Estimated by a model fitted to DFT

At the ML-r2SCAN+rVV10 level, the interface between platinum(111) and carbon(111) (diamond structure) (remark: this method failed its lab check) shows an ideal work of separation (W_sep) of 2.05 J m⁻².
According to ML-r2SCAN+rVV10, FeNi(101)/zirconium trisulfide (001) (remark: this method failed a lab check: work of separation) has a separation work of 1.98 J m⁻².